Rough figures, taken from calculations and perturbed at random

Task: estimate the approximate r2SCAN result for C in interstitial configuration with charge +4 in HfO2 [Pca21] (polar orthorhombic).
Answer: rate-limiting migration barrier (along [0 0 1]) 1.2 eV